compound & functional & remark & result \\
\hline
Pd (111) coating on monazite-type LaPO$_{4}$ (001) & ML-r2SCAN+rVV10 with HSE06 band edges & - & n-type SBH 3.96 eV \\
double-layer Nb$_{2}$AgSe$_{4}$ & ML-r2SCAN+rVV10 & this method failed a lab check & work of adhesion (W$_{ad}$) 0.413 J/m^2 \\